According to an ML model of a dielectric-dependent hybrid + SOC, CaZr0.25Ti0.75O3/SrTiO3 on Ba0.5Sr0.5TiO3(001) (remark: this method failed a lab check) has a conduction band lineup (SrTiO3 measured from CaZr0.25Ti0.75O3) of -0.22 eV.

At the ML-r²SCAN+rVV10 with HSE06 band edges level, 1L α-In2Se3 (tetrahedral In down) contacted by Pt3Sn(111) (remark: this method failed a lab check) shows an n-type SBH of 0.74 eV.

At the ML-HSE06 level, the (0001) face of trigonal cadmium chloride (CdCl2) [P-3m1, No. 164] (from the bulk band edges) shows an IP of 8.77 eV.

At the ML-r2SCAN level, Sb in dilute solid solution in gamma-Ni shows an enthalpy of solution from the pure element of 0.03 eV.